# Estimates from a network trained on simulations for real and hypothetical materials (not simulated directly)

When hexagonal Ga6UTe8 [P63/mmc] is calculated with ML-r2SCAN+D4, the B_0 is 23.8 GPa.
We ran ML-r2SCAN on monoclinic CdCl2·H2O [C2/m] and found that its B_0 is 19.0 GPa.
We ran ML-r2SCAN on tetragonal Zr2IrPd3Ge4 [P-4m2] and found that its B_0 is 163 GPa.
When orthorhombic Ba4Ca2Pu2V2O17 [P212121] is calculated with ML-r2SCAN+U, the B_0 is 79 GPa.
When V3Sn [P42/n] is calculated with ML-r2SCAN, the B_0 is 120 GPa.
When tetragonal MoCuBe6Ni [I41md] is calculated with ML-r2SCAN, the B_0 is 178 GPa.
When cubic MgNi3As [Pm-3m] is calculated with ML-r2SCAN+rVV10, the B_0 is 153 GPa.
We ran ML-PBEsol on monoclinic MnNb35Te18 [Cm] and found that its B_0 is 91 GPa.
We ran ML-r2SCAN on Ra2HgF6 [Immm] and found that its B_0 is 63 GPa.
When CuCrAs2S6 [C2/c] is calculated with ML-r2SCAN+rVV10, the B_0 is 35.3 GPa.
When monoclinic Hf3V7SiC [Pc] is calculated with ML-r2SCAN, the B_0 is 164 GPa.
We ran ML-r2SCAN on monoclinic Y3Co2CuSi4Ag3 [Cm] and found that its B_0 is 109 GPa.
When K3BiSe3 [P21/c] is calculated with ML-r2SCAN+rVV10, the B_0 is 16.1 GPa.
We ran ML-r2SCAN on tetragonal MgCdIrRhO7 [P4/n] and found that its B_0 is 146 GPa.
We ran ML-PBEsol on Y3Al3Cu3Ni10Pd2 [P-62m] and found that its B_0 is 152 GPa.
When cubic Sc3Ir4Zn [Im-3m] is calculated with ML-r2SCAN, the B_0 is 190 GPa.